Machine-learning estimates for possibly hypothetical materials (not first-principles results):

[ML-r2SCAN] Al3MgO [R3]: bulk modulus = 88 GPa